melt-quenched amorphous B₉Co₇₉Zr₁₂; ML-DFT (r2SCAN) (remark: a learned potential made the glass); density: 8.3 g/cm³